Machine-learning estimates, not calculations

Compound; Theory; Remark; Work of separation [J/m²]
film of orthorhombic FeAl3Si2(001) on C49 ZrSi2(010); ML-r2SCAN+rVV10; -; 3.14
P63/mmc Ti2AlN(10-10) on Im-3m Mo(100); ML-r2SCAN+rVV10; -; 2.64
film of Al3Sc(111) on ruthenium diboride-structured RuB2(110); ML-r2SCAN+rVV10; this method has passed no lab check, and failed one on pairs that react; 3.29
film of hexagonal HfB2(0001) on rhombohedral KLaO2(10-14); ML-r2SCAN+rVV10; this method failed a lab check: work of separation; 0.95
Pm-3m TaIr3(110) on Pm-3m ScRh3(111); ML-r2SCAN+rVV10; -; 4.62
film of tetragonal MnAl(001) on hexagonal NiAs(10-11); ML-r2SCAN+rVV10; -; 3.35
Pm-3m LaZn(110) on I4/m Ti5Te4(100); ML-r2SCAN+rVV10; -; 1.03
film of cubic BaMoO3(100) on rhombohedral CaUO4(01-12); ML-r2SCAN+rVV10; this method failed a lab check: work of separation; 1.71